Surrogate-model predictions

- I4/mcm Ta2B(101) on P-3m1 Ti2O(10-10): estimated r²SCAN+rVV10 W_sep 4.77 J/m^2